Surrogate-model predictions

At the ML-r2SCAN+rVV10 level, rhombohedral Bi4Se3(0001) grown on trigonal TiS2(0001) (remark: this method failed a lab check: work of separation) shows a work of separation of 0.43 J/m².
According to ML-r2SCAN+rVV10, cubic YB12(110) grown on trigonal CaMg2Sb2(10-11) (remark: this method failed a lab check: work of separation) has a work of separation of 1.61 J/m².
According to ML-r2SCAN+rVV10, cubic TbZn(111) grown on TiSi2(010) [Cmcm] has a work of separation of 3.02 J/m².
According to ML-r2SCAN+rVV10, cubic NiO(100) grown on cubic Li2AgSb(100) has a work of separation of 0.98 J/m².